Estimated by a model fitted to DFT

Calculations on W(110)/VSi2(11−21) (C40 type) with ML-predicted r²SCAN+rVV10 (remark: this method has passed no lab check, and failed one on pairs that react) yield a work of interfacial separation per unit area of 4.8 J m⁻².